Estimated by a model fitted to DFT

orthorhombic Pd7Se4(110)/trigonal Ta2C(0001) junction by ML-predicted r2SCAN+rVV10 → work of separation 3.99 J/m²
I4/mmm Ba4Sb2O(101) on Pmc21 AlGaN2(110) [wurtzite (10-10)] by ML-predicted r2SCAN+rVV10 → work of separation 1.41 J/m²
Rh(001)/molybdenum disilicide-type MoSi2(110) by ML-predicted r2SCAN+rVV10 (remark: this method has passed no lab check, and failed one on pairs that react) → work of separation 5.12 J/m²
P4/mmm TiAl(101) on I4/mcm Mo5Ge3(110) by ML-predicted r2SCAN+rVV10 → work of separation 3.75 J/m²
3C-Ag(110)/hexagonal K3As(0001) junction by ML-predicted r2SCAN+rVV10 (remark: this method failed a lab check: work of separation) → work of separation 0.84 J/m²
hexagonal Be(0001)/trigonal IrGe4(0001) junction by ML-predicted r2SCAN+rVV10 → work of separation 2.72 J/m²
trigonal SrZn2P2(0001)/rhombohedral Th3N4(0001) junction by ML-predicted r2SCAN+rVV10 → work of separation 1.88 J/m²
full-Heusler Co2FeAl(111)/trigonal SnS2(0001) junction by ML-predicted r2SCAN+rVV10 (remark: this method failed a lab check: work of separation) → work of separation 2.6 J/m²
cubic PbSe(100)/hexagonal MgTe(10-10) junction by ML-predicted r2SCAN+rVV10 → work of separation 0.42 J/m²
monoclinic Pt3Si(11-1)/cubic ZrIr3(111) junction by ML-predicted r2SCAN+rVV10 → work of separation 4.77 J/m²
P63/mmc V2GaC(0001) on Fm-3m RbCl(100) by ML-predicted r2SCAN+rVV10 (remark: this method failed a lab check: work of separation) → work of separation 0.45 J/m²
Fm-3m Cu(100) on P-3m1 SrMg2N2(10-11) by ML-predicted r2SCAN+rVV10 (remark: this method failed a lab check: work of separation) → work of separation 1.25 J/m²
cubic HfRu(100)/cubic OsSi(100) junction by ML-predicted r2SCAN+rVV10 (remark: this method failed a lab check: work of separation) → work of separation 5.6 J/m²
P-3m1 Ni2In3(10-10) on F-43m AlAs(110) by ML-predicted r2SCAN+rVV10 (remark: this method failed a lab check: work of separation) → work of separation 1.39 J/m²
anticotunnite Cs2S(100)/layered perovskite Ca3Ti2O7(100) junction by ML-predicted r2SCAN+rVV10 → work of separation 0.33 J/m²
P21/m Pt6Si5(001) on F-43m ZnTe(110) by ML-predicted r2SCAN+rVV10 (remark: this method failed a lab check: work of separation) → work of separation 1.21 J/m²
Fm-3m LaS(100) on Pa-3 RuTe2(100) by ML-predicted r2SCAN+rVV10 (remark: this method failed a lab check: work of separation) → work of separation 1.4 J/m²
Pm-3m LaB6(111) on Cmc21 Ge2ON2(100) by ML-predicted r2SCAN+rVV10 (remark: this method failed a lab check: work of separation) → work of separation 2.25 J/m²
tetragonal CuAlS2(110)/rhombohedral Tl2O(0001) junction by ML-predicted r2SCAN+rVV10 → work of separation 0.34 J/m²
cubic SrHg(110)/cubic BaMoO3(111) junction by ML-predicted r2SCAN+rVV10 → work of separation 1.56 J/m²
Fm-3m Pt(110) on I41/amd WB(001) by ML-predicted r2SCAN+rVV10 → work of separation 4.64 J/m²
cubic SrS(100)/hexagonal NaO(10-10) junction by ML-predicted r2SCAN+rVV10 → work of separation 0.92 J/m²
hexagonal BaAg5(0001)/body-centered cubic Na(100) junction by ML-predicted r2SCAN+rVV10 → work of separation 1.12 J/m²
Sc(0001)/Ti-terminated 211 MAX-type Ti2SnC(0001) by ML-predicted r2SCAN+rVV10 (remark: this method has passed no lab check, and failed one on pairs that react) → work of separation 3.38 J/m²